| crystal | space group | theory | incompressibility [GPa] |
|---|---|---|---|
| BeSi2B2 | Pnma | ML-r2SCAN | 149 |